At the ML-r²SCAN level, cubic Ir2FeAu [Fm-3m] shows a percentage of solar radiation absorbed by an opaque slab of 30.4 %.
At the ML-r²SCAN level, orthorhombic Ti3Zn2Sn [Cmmm] shows a percentage of solar radiation absorbed by an opaque slab of 46.1 %.
According to ML-r²SCAN, InSn2 [R-3m] has a percentage of solar radiation absorbed by an opaque slab of 14.0 %.
According to ML-r²SCAN, tetragonal Ni8Cu [I4/mmm] has a percentage of solar radiation absorbed by an opaque slab of 26.7 %.
At the ML-r²SCAN level, tetragonal LaIr2Cu2B [P4/mmm] shows a percentage of solar radiation absorbed by an opaque slab of 48.3 %.
According to ML-r²SCAN, orthorhombic Ca2Mg3Rh4 [Cmce] has a percentage of solar radiation absorbed by an opaque slab of 39.1 %.
According to ML-r²SCAN, rhombohedral Mg7Ga5CuPd11 [R-3] has a percentage of solar radiation absorbed by an opaque slab of 26.7 %.
According to ML-r²SCAN, tetragonal Hf5W4Mn [P4/mmm] has a percentage of solar radiation absorbed by an opaque slab of 37.0 %.
According to ML-r²SCAN, hexagonal U3AgLi5 [P6_3/mcm] has a percentage of solar radiation absorbed by an opaque slab of 36.0 %.
According to ML-r²SCAN, rhombohedral Mo3V8Al [R3m] has a percentage of solar radiation absorbed by an opaque slab of 36.8 %.
According to ML-r²SCAN, tetragonal Sc4Pd5In [P4/mmm] has a percentage of solar radiation absorbed by an opaque slab of 38.6 %.
According to ML-r²SCAN, tetragonal La2Zn3CuSn2PdPt [P-4m2] has a percentage of solar radiation absorbed by an opaque slab of 40.2 %.
According to ML-r²SCAN, orthorhombic BaScAu3 [Cmcm] has a percentage of solar radiation absorbed by an opaque slab of 44.9 %.
At the ML-r²SCAN level, Cs2Pt3CuSi4 [P-4m2] shows a percentage of solar radiation absorbed by an opaque slab of 44.3 %.
According to ML-r²SCAN, tetragonal TaMoRh6 [P4/mmm] has a percentage of solar radiation absorbed by an opaque slab of 32.3 %.
According to ML-r²SCAN, tetragonal Hf2Ru5GaB2 [P4/mbm] has a percentage of solar radiation absorbed by an opaque slab of 48.5 %.
At the ML-r²SCAN level, orthorhombic MgCuAl3 [Cmmm] shows a percentage of solar radiation absorbed by an opaque slab of 23.3 %.
At the ML-r²SCAN level, Ir4RhSn6 [I-42m] shows a percentage of solar radiation absorbed by an opaque slab of 53.1 %.
At the ML-r²SCAN level, tetragonal Y7Mg21Zn4 [P4/mmm] shows a percentage of solar radiation absorbed by an opaque slab of 30.2 %.
At the ML-r²SCAN level, monoclinic Nb2Mo2C3 [C2/m] shows a percentage of solar radiation absorbed by an opaque slab of 41.3 %.
At the ML-r²SCAN level, cubic Pr7Y [Fm-3m] shows a percentage of solar radiation absorbed by an opaque slab of 31.5 %.
At the ML-r²SCAN level, tetragonal La2Nb4PdGe3 [I4mm] shows a percentage of solar radiation absorbed by an opaque slab of 45.1 %.
According to ML-r²SCAN, tetragonal CaMgCuGa2 [I-4m2] has a percentage of solar radiation absorbed by an opaque slab of 34.1 %.
According to ML-r²SCAN+rVV10, monoclinic La5Ge2As2Se [Cm] has a percentage of solar radiation absorbed by an opaque slab of 64.0 %.